ML estimates for possibly hypothetical materials

triclinic Ba7Y6S2O22 (P-1, no. 2) by ML-r²SCAN -> direction-averaged coefficient of linear thermal expansion (CLTE) at 300 K 10 10⁻⁶/K
hexagonal Mn3CuPt3 (P63mc, no. 186) by ML-r²SCAN -> direction-averaged coefficient of linear thermal expansion (CLTE) at 300 K 12 10⁻⁶/K